# Output of a DFT surrogate for possibly hypothetical materials (not calculations)

With ML-r2SCAN with HSE06 band edges, we obtain for Cl_{O} in yttrium sesquioxide (Y2O3) (#206) (in the growth regime where the defect forms most readily) (remark: further charges may be stable) an E_form (EF at midgap) of -0.01 eV.